## RbLiPbS2 (C2/m, monoclinic)
ML-r2SCAN+rVV10 results
atomization energy per atom: 3.4 eV per atom

## Li2Y2Ni12BAu (Cmmm)
ML-r²SCAN results
atomization energy per atom: 4.5 eV per atom

## ZnY2S4 (C222, orthorhombic)
ML-r²SCAN results
atomization energy per atom: 5.1 eV per atom

## MgIn31 (P2/c, monoclinic)
ML-r²SCAN results
atomization energy per atom: 2.4 eV per atom

## Ba2Au5Zn5 (Amm2, orthorhombic)
ML-r²SCAN results
atomization energy per atom: 2.9 eV per atom

## Na5PS4F2 (Amm2, orthorhombic)
ML-r²SCAN results
atomization energy per atom: 3.5 eV per atom

## S6H5Br2N (P2_1/c, monoclinic)
ML-r2SCAN+rVV10 results
atomization energy per atom: 2.9 eV per atom

## Y5Co (Cmmm)
ML-r²SCAN results
atomization energy per atom: 4.2 eV per atom

## AgAu3Cd4 (P4/mmm, tetragonal)
ML-r²SCAN results
atomization energy per atom: 2.4 eV per atom

## Ti2Sc3Mo4 (I4/mmm, tetragonal)
ML-r²SCAN results
atomization energy per atom: 4.9 eV per atom

## Cs6KBiTh8 (Pa-3, cubic)
ML-r2SCAN+rVV10 results
atomization energy per atom: 3.4 eV per atom

## Zr6Nb4Bi4AuC6 (P3m1, trigonal)
ML-r²SCAN results
atomization energy per atom: 6.3 eV per atom

## Ti6WFe (Amm2, orthorhombic)
ML-r²SCAN results
atomization energy per atom: 5.1 eV per atom

## Sc4AlCu3 (Im-3m, cubic)
ML-r²SCAN results
atomization energy per atom: 4.2 eV per atom

## RaFBr (P4/nmm)
ML-r2SCAN+rVV10 results
atomization energy per atom: 4.8 eV per atom

## Ba2Sr3LaCu3 (Ama2, orthorhombic)
ML-r²SCAN results
atomization energy per atom: 2.7 eV per atom

## AlGa8Te3P6 (C2, monoclinic)
ML-r²SCAN results
atomization energy per atom: 3.4 eV per atom

## Ba2TiS8O28 (P2_1/c, monoclinic)
ML-r²SCAN results
atomization energy per atom: 4.6 eV per atom

## Sc4RuZn3 (P4/mmm, tetragonal)
ML-r²SCAN results
atomization energy per atom: 3.8 eV per atom

## CaMn3Zn11Se3S12 (Cm, monoclinic)
ML-r²SCAN results
atomization energy per atom: 3.4 eV per atom

## Cs2BaSrCd4Sb4 (I4mm)
ML-r2SCAN+rVV10 results
atomization energy per atom: 2.5 eV per atom

## Zr3CoSi4 (P-62c, hexagonal)
ML-r²SCAN results
atomization energy per atom: 5.8 eV per atom

## Co2Si3Pt3 (R-3)
ML-r2SCAN+rVV10 results
atomization energy per atom: 5.8 eV per atom

## Ti4ZrPd (P4/mmm)
ML-r²SCAN results
atomization energy per atom: 5.0 eV per atom